Q: What does ML-r2SCAN+rVV10 give for Ti2N(110) (anti-rutile type) with an Os(0001) overlayer (remark: this method failed a lab check)?
A: The work of separation is 4.22 J/m².

Q: What does ML-r2SCAN+rVV10 give for TiSi2(010) (C54 structure) with a TiAl(101) overlayer (remark: this method failed a lab check)?
A: The work of separation is 3.40 J/m².

Q: What does ML-r2SCAN+rVV10 give for Re(0001) on SiO2(100) (rutile structure) (remark: this method failed a lab check)?
A: The work of separation is 0.57 J/m².

Q: What does ML-r2SCAN+rVV10 give for B2O3(01−11) (trigonal boria type) with an Ir(001) overlayer (remark: this method failed a lab check)?
A: The work of separation is 0.50 J/m².

Task: estimate the ML-r2SCAN+rVV10 result for PtCoO2(01−12) (delafossite type) with a Cr(110) overlayer (remark: this method failed a lab check).
Answer: work of separation 3.60 J/m²

Q: What does ML-r2SCAN+rVV10 give for Al-terminated LiAlO2(101) (γ-LiAlO2 type) with a Tl(0001) overlayer (remark: this method failed a lab check)?
A: The work of separation is 0.66 J/m².

Q: What does ML-r2SCAN+rVV10 give for AlN(10−10) (wurtzite type) with an Au(111) overlayer (remark: this method failed a lab check)?
A: The work of separation is 1.82 J/m².

Task: estimate the ML-r2SCAN+rVV10 result for Si-terminated Ti3SiC2(0001) (312 MAX type) with a Sr(111) overlayer (remark: this method failed a lab check).
Answer: work of separation 2.20 J/m²

Task: estimate the ML-r2SCAN+rVV10 result for Li2O(111) (antifluorite type) with a Ni(001) overlayer (remark: this method failed a lab check).
Answer: work of separation 0.92 J/m²

Task: estimate the ML-r2SCAN+rVV10 result for Ag(001) on Mo-ended MoC(0001) (tungsten carbide structure) (remark: this method failed a lab check).
Answer: work of separation 2.91 J/m²

Task: estimate the ML-r2SCAN+rVV10 result for Pd2Si(0001) (Fe2P type) with an Au(111) overlayer (remark: this method failed a lab check).
Answer: work of separation 2.43 J/m²

Q: What does ML-r2SCAN+rVV10 give for Ti2N(110) (anti-rutile type) with an Al(001) overlayer (remark: this method failed a lab check)?
A: The work of separation is 3.04 J/m².

Task: estimate the ML-r2SCAN+rVV10 result for TaB(101) (CrB type) with an Ag(111) overlayer (remark: this method failed a lab check).
Answer: work of separation 2.48 J/m²

Task: estimate the ML-r2SCAN+rVV10 result for TaC(001) (rock salt type) with an Ir(001) overlayer (remark: this method failed a lab check).
Answer: work of separation 4.20 J/m²

Task: estimate the ML-r2SCAN+rVV10 result for Cr(110) on PtSi(011) (MnP structure) (remark: this method failed a lab check).
Answer: work of separation 3.48 J/m²

Task: estimate the ML-r2SCAN+rVV10 result for N-terminated MoN(11−20) (δ-MoN type) with an Ir(111) overlayer (remark: this method failed a lab check).
Answer: work of separation 2.40 J/m²